Estimated by a model fitted to DFT

surrogate r²SCAN+rVV10 run on Sr4As2O(001) with a Pd7Se4(010) overlayer (remark: this method failed a lab check: work of separation) finished: work of interfacial separation = 1.82 J/m2
surrogate r²SCAN+rVV10 run on NbO(100) with an Y5Si3(10-10) overlayer finished: work of interfacial separation = 2.97 J/m2
surrogate r²SCAN+rVV10 run on Fm-3m PtIn2(111) on Fd-3m Ge(110) (remark: this method failed a lab check: work of separation) finished: work of interfacial separation = 1.47 J/m2
surrogate r²SCAN+rVV10 run on Ba2In2O5(100) with a LiRhO2(10-14) overlayer finished: work of interfacial separation = 1.8 J/m2
surrogate r²SCAN+rVV10 run on Pt3Si(10-1) with a ThNi2(10-10) overlayer finished: work of interfacial separation = 3.83 J/m2
surrogate r²SCAN+rVV10 run on BaAg5(10-10) with a hexagonal NbN(10-10) overlayer finished: work of interfacial separation = 1.83 J/m2
surrogate r²SCAN+rVV10 run on Im-3m V(100) on I4/mmm TaNi2(001) finished: work of interfacial separation = 4.5 J/m2
surrogate r²SCAN+rVV10 run on Cmcm Hf3AlN(021) on P4/mcc NbTe4(100) finished: work of interfacial separation = 2.01 J/m2
surrogate r²SCAN+rVV10 run on Ir3Si4(100) with a Ga(111) overlayer finished: work of interfacial separation = 2.4 J/m2
surrogate r²SCAN+rVV10 run on AgYTe2(100) with a Ti2N(110) overlayer (remark: this method failed a lab check: work of separation) finished: work of interfacial separation = 2.03 J/m2
surrogate r²SCAN+rVV10 run on P63/m Sr3GaN3(10-11) on P42/nmc HfO2(101) finished: work of interfacial separation = 1.1 J/m2
surrogate r²SCAN+rVV10 run on NaScO2(0001) with a VP(10-10) overlayer (remark: this method failed a lab check: work of separation) finished: work of interfacial separation = 0.55 J/m2
surrogate r²SCAN+rVV10 run on MgF2(110) with an ErMg(110) overlayer (remark: this method failed a lab check: work of separation) finished: work of interfacial separation = 1.05 J/m2
surrogate r²SCAN+rVV10 run on Ti8Se3(001) with a MnAs(10-10) overlayer finished: work of interfacial separation = 2.34 J/m2
surrogate r²SCAN+rVV10 run on PdGe(111) with a Tl(10-11) overlayer finished: work of interfacial separation = 1.68 J/m2
surrogate r²SCAN+rVV10 run on Au(110) with an Ag3Sn(100) overlayer finished: work of interfacial separation = 2.08 J/m2